Values estimated by a neural network (not calculations):

Within ML-r2SCAN+rVV10 with HSE06 band edges, Pnma LaLuO3(100) on Pnma Bi2S3(100) is found to have a barrier height for electrons going from Bi2S3 to LaLuO3 of 3.72 eV.
Within ML-r2SCAN+rVV10 with HSE06 band edges, Cu2ZnSnS4(001) covered by Bi2OS2(001) is found to have a barrier height for electrons going from Cu2ZnSnS4 to Bi2OS2 of -0.90 eV.
Within ML-r2SCAN+rVV10 with HSE06 band edges, AlAs(100) covered by KBr(110) is found to have a barrier height for electrons going from AlAs to KBr of 0.70 eV.
InSb(100) covered by Xe(100), coincidence cell 2 was studied in ML-r2SCAN+rVV10 with HSE06 band edges, where its barrier height for electrons going from InSb to Xe equals 3.00 eV.
Within ML-r2SCAN+rVV10 with HSE06 band edges, BaSnO3(100) covered by hexagonal MoS2(0001), coincidence cell 3 is found to have a barrier height for electrons going from BaSnO3 to MoS2 of -0.27 eV.
Pm-3m Ca3PN(100) on I-42m Ag2BaGeS4(001) was studied in ML-r2SCAN+rVV10 with HSE06 band edges, where its barrier height for electrons going from Ag2BaGeS4 to Ca3PN equals 1.07 eV.
ZnV2O6(001) covered by BiPO4(0001) was studied in ML-r2SCAN+rVV10 with HSE06 band edges, where its barrier height for electrons going from ZnV2O6 to BiPO4 equals 1.69 eV.
Within ML-r2SCAN+rVV10 with HSE06 band edges, SrTiO3(110) covered by AgGaS2(101), coincidence cell 2 is found to have a barrier height for electrons going from SrTiO3 to AgGaS2 of 0.77 eV.
Within ML-r2SCAN+rVV10 with HSE06 band edges, Rb2ZnCl4(001) covered by Ge(100) is found to have a barrier height for electrons going from Rb2ZnCl4 to Ge of -1.29 eV.
Within ML-r2SCAN+rVV10 with HSE06 band edges, cubic CdS(110) covered by CuCl(110) is found to have a barrier height for electrons going from CdS to CuCl of 1.20 eV.
Within ML-r2SCAN+rVV10 with HSE06 band edges, R-3m CaCN2(11-20) on P63mc CdSe(11-20) is found to have a barrier height for electrons going from CdSe to CaCN2 of 2.99 eV.
F-43m InAs(110) on R-3m AgScO2(0001) was studied in ML-r2SCAN+rVV10 with HSE06 band edges, where its barrier height for electrons going from AgScO2 to InAs equals -2.49 eV.
Within ML-r2SCAN+rVV10 with HSE06 band edges, SnO2(100) covered by KAuO2(010), coincidence cell 4 is found to have a barrier height for electrons going from SnO2 to KAuO2 of 2.64 eV.
Within ML-r2SCAN+rVV10 with HSE06 band edges, CaMg2N2(0001) covered by hexagonal CdSe(10-10) is found to have a barrier height for electrons going from CaMg2N2 to CdSe of -2.47 eV.
Within ML-r2SCAN+rVV10 with HSE06 band edges, SrTiO3(110) covered by Sr3BiN(110) is found to have a barrier height for electrons going from SrTiO3 to Sr3BiN of 0.71 eV.
Within ML-r2SCAN+rVV10 with HSE06 band edges, Pnma MoO3(100) on Fd-3m Ge(100), fit 3 is found to have a barrier height for electrons going from Ge to MoO3 of -0.31 eV.
Within ML-r2SCAN+rVV10 with HSE06 band edges, BaSe3(001) covered by ZnSnAs2(100) is found to have a barrier height for electrons going from BaSe3 to ZnSnAs2 of -0.18 eV.
Within ML-r2SCAN+rVV10 with HSE06 band edges, P-3m1 MgO2H2(0001) on P-4m2 HgCdTe2(001) [zincblende (100)] is found to have a barrier height for electrons going from HgCdTe2 to MgO2H2 of 4.97 eV.
GeSe(100) covered by Sb2S3(100) was studied in ML-r2SCAN+rVV10 with HSE06 band edges, where its barrier height for electrons going from GeSe to Sb2S3 equals -0.42 eV.
Within ML-r2SCAN+rVV10 with HSE06 band edges, MgWO4(010) covered by RuGa2(010) is found to have a barrier height for electrons going from MgWO4 to RuGa2 of -0.01 eV.
Within ML-r2SCAN+rVV10 with HSE06 band edges, InGaSb2(112) [zincblende (110)] covered by BaTe(100) is found to have a barrier height for electrons going from InGaSb2 to BaTe of 0.84 eV.
Within ML-r2SCAN+rVV10 with HSE06 band edges, RuSb2(010) covered by RuSi(100) is found to have a barrier height for electrons going from RuSb2 to RuSi of 0.51 eV.
LaBr3(10-11) covered by YF3(010) was studied in ML-r2SCAN+rVV10 with HSE06 band edges, where its barrier height for electrons going from LaBr3 to YF3 equals 2.70 eV.
Within ML-r2SCAN+rVV10 with HSE06 band edges, tetragonal BaTiO3(110) covered by LaScO3(001), coincidence cell 2 is found to have a barrier height for electrons going from BaTiO3 to LaScO3 of 2.63 eV.
ZrMo2O8(001) covered by BeS(100) was studied in ML-r2SCAN+rVV10 with HSE06 band edges, where its barrier height for electrons going from ZrMo2O8 to BeS equals 2.34 eV.
Within ML-r2SCAN+rVV10 with HSE06 band edges, MgSiN2(120) covered by CsCl(110) is found to have a barrier height for electrons going from MgSiN2 to CsCl of -0.77 eV.
Within ML-r2SCAN+rVV10 with HSE06 band edges, SrO(100) covered by tetragonal GeO2(110) is found to have a barrier height for electrons going from SrO to GeO2 of -3.82 eV.
SrWO4(101) covered by MgO(100), coincidence cell 2 was studied in ML-r2SCAN+rVV10 with HSE06 band edges, where its barrier height for electrons going from SrWO4 to MgO equals 1.98 eV.
Within ML-r2SCAN+rVV10 with HSE06 band edges, CdTe(111)A covered by KNO3(11-20), coincidence cell 3 is found to have a barrier height for electrons going from CdTe to KNO3 of 0.49 eV.
WSe2(0001) covered by cubic GaN(110) was studied in ML-r2SCAN+rVV10 with HSE06 band edges, where its barrier height for electrons going from WSe2 to GaN equals 0.42 eV.
Within ML-r2SCAN+rVV10 with HSE06 band edges, HfSiO4(110) covered by LaOCl(001) is found to have a barrier height for electrons going from HfSiO4 to LaOCl of -0.61 eV.
NdSe2(100) covered by LaGaO3(001) was studied in ML-r2SCAN+rVV10 with HSE06 band edges (remark: 4f levels left out), where its barrier height for electrons going from NdSe2 to LaGaO3 equals 1.96 eV.